{"formula": "magnesium sesquicarbide (Mg2C3)", "sg": "C2/m", "case": "(0 0 1) face", "xc": "ML-DFT (r2SCAN)", "surface formation energy [J/m2]": 1.07}
{"formula": "Pb2(Ac2O4)Cl2", "sg": "C2/m", "xc": "ML-DFT (r2SCAN)", "shear modulus G [GPa]": 18.4}
{"formula": "Al0.625Ga0.375P/AlP on In0.15Ga0.85As(001)", "xc": "ML-HSE06 + SOC", "remark": "this method failed a lab check", "conduction-band offset (AlP minus Al0.625Ga0.375P) [eV]": -0.14}
{"formula": "bilayer GaBr3", "xc": "ML-r2SCAN+rVV10", "remark": "this method failed a lab check", "work of separation [J/m2]": 0.170}